Calculated results with some random noise added

According to approximate HSE, a pair made of Ge at the Zr position and Hf at the Zr position in m-zirconium oxide has a transition level (0/2−) above E_v of 4.37 eV.
At the approximate HSE level, Ca on Al's site next to Ca on Al's site in alpha-Al2O3 (space group R-3c) shows an acceptor level (0/−) above E_v of 1.64 eV.
According to approximate HSE, a pair made of C at the O position and Y at the Hf position in monoclinic hafnium dioxide (space group P21/c) has a transition level (2+/0) above E_v of 3.26 eV.